The following values are all machine-learning estimates of the named functional's results, rather than calculations or measurements. Some random noise has been added.

Modelling interstitial Al next to interstitial Pt in diamond cubic Si (Fd-3m) with surrogate HSE, one finds that the binding energy (positive means attraction) for neutral defects is 1.61 eV.
The association energy (neutral defects, positive means attraction) obtained with surrogate HSE for a complex of Bi on a lattice site and Te on a lattice site (Bi_Si–Te_Si) in Si is -0.01 eV.
If you need the interstitial detachment energy (cost of moving the added interstitial far from the cluster, all species neutral) for the N_i defect trapped by a dopant-vacancy complex of composition CV in diamond-cubic Ge (Fd-3m, No. 227), surrogate HSE gives about 3.3 eV.
As for the Mo$_\text{i}$–C$_\text{Ge}$ center in germanium, the binding energy (positive if they attract) (between neutral defects) with surrogate HSE comes out at 1.5 eV.
What does surrogate HSE give for the interstitial detachment energy (cost of moving the added interstitial far from the cluster, all species neutral) of a single Au interstitial attached to a monovacancy with three In substituted in its first shell in α-Ge? 3.49 eV.
[surrogate HSE] The incremental binding energy (separate cluster and interstitial minus the combined complex, all neutral) for interstitial Sc held at a single Bi4V defect in diamond cubic Si is 0.9 eV.
We consider the W–H complex (W_i–H_i) in diamond cubic Si, for which the surrogate HSE complex binding energy for neutral defects (isolated defects minus complex) is about 1.2 eV.
According to surrogate HSE, the binding energy (positive if they attract) (between neutral defects) for the Al_Si–Y_Si complex in zinc-blende Si0.5Ge0.5 (F-43m, chemically ordered alloy) equals about 0.2 eV.
Method: surrogate HSE; property: interstitial trapping energy (energy before capture minus energy after, neutral charge states throughout); structure: the Li interstitial attached to a complex of one vacancy and two N on adjoining lattice sites in diamond-cubic Ge; value: 2.5 eV.
